# Surrogate-model predictions for materials that may not exist

According to ML-r²SCAN+rVV10, perovskite DyGaO3 has an electron effective mass of 0.41 electron masses.
At the ML-r²SCAN+rVV10 level, amorphous 83Ta2O5–17K2O (mol%) (remark: a learned potential made the glass) shows a Young's modulus of 75 GPa.
According to ML-r²SCAN+rVV10, Rb2YAcSe4 (P2/m) has a hole mass of 0.96 m_e.
At the ML-r²SCAN with HSE06 band edges level, Si on Ge's site in Zn2GeSiAs4 (I-4) (in the growth that favours it most) (remark: further charges may be stable) shows a formation energy with Fermi level in mid gap of -0.01 eV.
At the ML model of an optimally tuned hybrid with spin-orbit coupling level, NaLi2LaSc2Cl12 (P-3m1) shows a predicted band gap of 7.26 eV.
According to ML-r2SCAN meta-GGA, Ti and Si on each other's sites in HfTi8In2SiN4 (No. 2) (charge: 0) has an energy to exchange two nearby atoms of 3.25 eV.
According to ML-r2SCAN meta-GGA, a (101)-oriented Rb2SnF8 surface (No. 12) (from the bulk band edges) has an ionization energy of 8.98 eV.
At the ML-r2SCAN meta-GGA level, LiMgP (No. 186) (remark: without LO-TO splitting) shows a highest zone-center phonon of 404 cm⁻¹.
At the ML-r2SCAN meta-GGA level, CaLaScAl (P4mm) shows a predicted band gap of 0.00 eV.
At the ML-DD-RSH-CAM level, the point defect Nb_Hf in Lu4Hf3O12 (No. 2) (remark: further charges may be stable) shows a transition level above valence band (+1/0) of 4.58 eV.
At the ML-r²SCAN with HSE06's shift level, a-Hf0.75Nb0.25O1.442N0.455 (remark: a learned potential made the glass; this method failed a lab check) shows a predicted Tauc gap of 3.40 eV.
According to ML-r2SCAN meta-GGA, a (120)-oriented SmVSb3 surface (No. 57) has a work function of 4.22 eV.
According to ML-HSE06 hybrid DFT, YCuO3 (No. 115) has a predicted band gap of 1.73 eV.
At the ML-r²SCAN with HSE06 band edges level, the point defect Na_Mg in corundum-type Mg4Nb2O9 (in the growth environment that most promotes this defect) (remark: further charges may be stable) shows a formation energy with Fermi level in mid gap of 0.55 eV.
At the ML-r2SCAN meta-GGA level, Na2La3Ga9O19 (Ia-3d) (remark: without LO-TO splitting) shows a highest zone-center phonon of 764 cm⁻¹.
At the ML-HSE06 hybrid DFT level, MnZn2Se2Te (No. 36) shows a predicted band gap of 2.65 eV.